Approximate values from a learned model for real and hypothetical materials:

[ML-r2SCAN+U and HSE06] orthorhombic Li3CrF6 (Pna21): ε(0) = 6.9
[ML-DFT (r2SCAN)] rhombohedral Ca8HAuI2N4 (R3): ε(0) = 17.0